Surrogate-model predictions

At the ML-predicted DFT-HSE06 level, substitutional Pd adjacent to substitutional Al in elemental silicon-I (remark: shallow levels aren't counted) shows a (+/0) defect level above the top of the valence band of 0.38 eV.

At the ML-estimated DFT-HSE06 level, Te replacing Si adjacent to Bi replacing Si in 4H-carborundum in P63mc, no. 186 shows an Eb (Bi_Si^{+} + Te_Si^{0} ⇌ (Bi_Si–Te_Si)^{+}, positive = bound) of 0.6 eV.

According to ML-DFT-HSE06, Hf replacing Ga adjacent to C replacing Ga in wurtzite gallium mononitride in P63mc, no. 186 has an Eb (C_Ga^{+} + Hf_Ga^{+} + 2 e⁻ ⇌ (C_Ga–Hf_Ga)^{0}, positive = bound) of 0.73 eV.

At the ML-predicted DFT-HSE06 level, P replacing O adjacent to F replacing O in θ-aluminum(III) oxide in C2/m, no. 12 (remark: shallow levels aren't counted) shows a (5+/4+) defect level above the top of the valence band of 0.07 eV.

According to ML-predicted DFT-HSE06, Ag on Hf's site next to interstitial K in monoclinic HfO2 in P21/c has an Eb (Fermi energy at the conduction band edge, positive = bound) of 1.27 eV.